Estimates, from a fitted model

Table. ML-estimated indentation hardness [GPa].
Cr5Ag3: 2.50
W2N2O: 17.7
ordered PrAs0.25P0.75: 5.4
KTbCu2O4: 5.6
La2DyVO7: 6.5
NaP5O14: 4.39
HfCrB4: 23.5
TaMo6: 3.49
Li0.3K2.7YbV2O8: 4.28
Er3Zn3Ga5O15: 9.1
Co2P11: 10.7
B2Ga5Ge: 6.1
Ni4Co: 1.21
PRhO4 (I41md): 11.8
V0.02Mo0.98Se1.82Te0.16: 3.54
Cs0.97TaAg0.03PS6: 1.67